According to ML-r2SCAN, a (11-3) slab of NaSr2Sn3O8(OH) (C2/c) has an ionization potential of 5.8 eV.

According to ML-r2SCAN, a (100) slab of Cd4Ca2Hf3O10S2 (P21/c) has an ionization potential of 6.2 eV.

At the ML-r2SCAN+rVV10 level, a (100) slab of Tl7I9 (Pa-3) shows an ionization potential of 5.8 eV.

At the ML-r2SCAN level, the (100) surface of Au8SnS6 (Pna21) shows an ionization potential of 5.7 eV.

At the ML-r2SCAN+U level, a (101) slab of Mo3W2Se9S6 (Pnma) shows an ionization potential of 5.3 eV.

According to ML-r2SCAN, the (121) surface of LaCrO3 (Pnma) has an ionization potential of 4.9 eV.

According to ML-r2SCAN, the (103) surface of Na2HgGeSe4 (I-4) has an ionization potential of 5.4 eV.

According to ML-r2SCAN+rVV10, a (100) slab of YBiS3 (Pnma) has an ionization potential of 5.9 eV.

At the ML-r2SCAN level, a (1-22) slab of Sr2NiSi2O7 (P-1) shows an ionization potential of 5.3 eV.

At the ML-r2SCAN level, a (102) slab of Zn2AuGaTe4 (I-42m) shows an ionization potential of 5.2 eV.

At the ML-r2SCAN level, the (001) surface of Re2P5 (P-1) shows an ionization potential of 5.2 eV.

According to ML-r2SCAN, the (001) surface of SrTiN2 (P4/nmm) has an ionization potential of 2.6 eV.